Machine-learning estimates, not calculations

{"compound": "B27-TiB (001) covered by cubic Pd13Te3 (100)", "method": "ML-estimated r2SCAN+rVV10", "work of separation [J/m²]": 4.4}